amorphous Sc₀.₇P₀.₃O₁.₈/Si / ML-r2SCAN with hybrid band edges (remark: a learned potential made the glass; this method failed a lab check) / electron barrier 2.25 eV
amorphous Si47La27Y26 oxynitride with 38% N / ML-DFT-r2SCAN (remark: a learned potential made the glass) / formation energy -2.64 eV/atom